Estimated by a model fitted to DFT

compound & theory & remark & work of separation per unit area [J/m2] \\
\hline
TaAs2(20-1)/trigonal La2O3(0001) interface & surrogate r²SCAN+rVV10 & this method failed a lab check: work of separation & 0.93 \\